Estimates for ideal, clean interfaces

According to surrogate r2SCAN+rVV10, β-W (110)/orthorhombic LaInO3 (001) (remark: this method failed a lab check: work of separation) has a work of separation (WoS) of 2.76 J m⁻².
At the surrogate r2SCAN+rVV10 level, Pb (111) on an YPO4 (100) substrate (remark: this method failed a lab check: a work of adhesion's change between two substrates) shows an interfacial cleavage energy of 0.44 J m⁻².
At the surrogate r2SCAN+rVV10 level, orthorhombic Ti6Ge5 (010)/perovskite CaSnO3 (010) (remark: this method failed a lab check: work of separation) shows a work of separation (WoS) of 2.81 J m⁻².
According to surrogate r2SCAN+rVV10, orthorhombic Ti9Se2 (100)/cubic TiRu (100) has a work of separation (WoS) of 5.77 J m⁻².
At the surrogate r2SCAN+rVV10 level, I-42d CuGaS2(103) on I-42d CuBSe2(103) shows a work of separation (WoS) of 1.42 J m⁻².
At the surrogate r2SCAN+rVV10 level, P6/mmm TaB2(10-12) on F-43m ScPtSb(110) (remark: this method failed a lab check: work of separation) shows a work of separation (WoS) of 2.93 J m⁻².
At the surrogate r2SCAN+rVV10 level, hexagonal MnAs (10-10)/cubic TiIr3 (100) shows a work of separation (WoS) of 3.37 J m⁻².
According to surrogate r2SCAN+rVV10, cubic YMg (100)/hexagonal Be (0001) has a work of separation (WoS) of 2.7 J m⁻².
At the surrogate r2SCAN+rVV10 level, tetragonal TaP (001)/orthorhombic BaI2 (100) (remark: this method failed a lab check: work of separation) shows a work of separation (WoS) of 0.99 J m⁻².
At the surrogate r2SCAN+rVV10 level, Im-3m Ta(110) on Fm-3m Co2FeAl(100) shows a work of separation (WoS) of 5.61 J m⁻².
At the surrogate r2SCAN+rVV10 level, I4/mcm W5Si3(100) on Fm-3m TbN(100) (remark: this method failed a lab check: work of separation) shows a work of separation (WoS) of 2.47 J m⁻².
According to surrogate r2SCAN+rVV10, cubic CuI (110)/orthorhombic GeS (001) has a work of separation (WoS) of 0.27 J m⁻².
According to surrogate r2SCAN+rVV10, cubic HfRu (110)/hexagonal MoN (10-11) has a work of separation (WoS) of 4.15 J m⁻².
At the surrogate r2SCAN+rVV10 level, hexagonal Co (0001)/orthorhombic SrSn (010) shows a work of separation (WoS) of 1.59 J m⁻².
At the surrogate r2SCAN+rVV10 level, P6/mmm TaB2(10-12) on Pna21 ZnGeN2(100) (remark: this method failed a lab check: work of separation) shows a work of separation (WoS) of 2.51 J m⁻².
At the surrogate r2SCAN+rVV10 level, P-4m2 AlGaAs2(001) [zincblende (100)] on Pnma SrSnO3(010) shows a work of separation (WoS) of 1.52 J m⁻².
According to surrogate r2SCAN+rVV10, cubic LaSb (100)/triclinic HfZrO4 (001) [baddeleyite (001)] (remark: this method failed a lab check: work of separation) has a work of separation (WoS) of 0.94 J m⁻².
At the surrogate r2SCAN+rVV10 level, hexagonal ZrB2 (10-11)/cubic FeSi (110) (remark: this method failed a lab check: work of separation) shows a work of separation (WoS) of 3.48 J m⁻².
At the surrogate r2SCAN+rVV10 level, Pm-3m BaSnO3(100) on Fd-3m Si(100) shows a work of separation (WoS) of 2.9 J m⁻².
At the surrogate r2SCAN+rVV10 level, Cmcm FeAl6(100) on I41/amd HfSiO4(101) (remark: this method failed a lab check: work of separation) shows a work of separation (WoS) of 1.86 J m⁻².
According to surrogate r2SCAN+rVV10, Im-3m Nb(110) on F-43m ZnTe(100) (remark: this method failed a lab check: work of separation) has a work of separation (WoS) of 1.84 J m⁻².
At the surrogate r2SCAN+rVV10 level, R-3m PdCoO2(0001) on Cm ScAl3N4(010) [wurtzite (11-20)] (remark: this method failed a lab check: work of separation) shows a work of separation (WoS) of 3.21 J m⁻².
According to surrogate r2SCAN+rVV10, P6/mmm ZrB2(10-11) on P42/mnm TiO2(100) (remark: this method failed a lab check: work of separation) has a work of separation (WoS) of 1.58 J m⁻².
According to surrogate r2SCAN+rVV10, β-Mo2N (001)/L12 NbRh3 (100) has a work of separation (WoS) of 4.18 J m⁻².